Predictions of a model fitted to DFT for possibly hypothetical materials

With ML-r²SCAN, we obtain for Sc₂Ru₅GaB₂ (Amm2, No. 38) a Debye-averaged speed of sound of 3.79 km s⁻¹.
With ML-r²SCAN+rVV10, we obtain for Ba8H6ClN3O (P-1) a Debye-averaged speed of sound of 2.07 km s⁻¹.